Rough figures, taken from calculations and perturbed at random

Task: estimate the approximate HSE result for the Ga_{Si}–Ni_{i} center in elemental silicon-I.
Answer: Eb for neutral defects (positive means attraction) 0.98 eV

Q: What does approximate HSE give for Mg on Zr's site next to Y on Zr's site in monoclinic ZrO2 [P21/c]?
A: The Eb for Fermi energy at mid-gap (positive means attraction) is -0.03 eV.

Q: What does approximate HSE give for a vacancy of O next to a vacancy of O in bixbyite In2O3 [Ia-3]?
A: The Eb for Fermi level at the host's own trapped hole's level (positive means attraction) is -1.11 eV.

Task: estimate the approximate HSE result for interstitial N diffusion in β-gallium sesquioxide (3+ charge state).
Answer: migration barrier along [0 1 0] 0.8 eV

Q: What does approximate HSE give for the B_{Si}–V_{Si} center in 4H-carborundum [P63mc, No. 186] (remark: B_Si–v_Si can rearrange into a lower defect; v_Si can rearrange into a lower defect)?
A: The Eb for (B_{Si}-V_{Si})′′′ formed from B_{Si}′ + V_{Si}′′ (positive means attraction) is -0.52 eV.

Task: estimate the approximate HSE result for the Sc_{Hf}–Si_{Hf} center in hafnium(IV) oxide [Pca21, No. 29].
Answer: (2-/3-) CTL above the VBM 5.35 eV

Task: estimate the approximate HSE result for interstitial C diffusion in zinc-blende indium monophosphide (neutral charge state, unpaired electrons: 2) (remark: If the spin changes on the way, to 0 unpaired electrons, the barrier in r2SCAN could be as low as 1.05 eV; If the spin changes on the way, to 0 unpaired electrons, the barrier in HSE06 could be as low as 1.12 eV).
Answer: Em (3D) 1.33 eV

Task: estimate the approximate HSE result for the P_{C}–P_{C} center in carbon [Fd-3m, No. 227] (remark: P_C–P_C(0) has rearranged away from the named sites; the host may rearrange around P_C–P_C(0)).
Answer: Eb for neutral defects (positive means attraction) 1.52 eV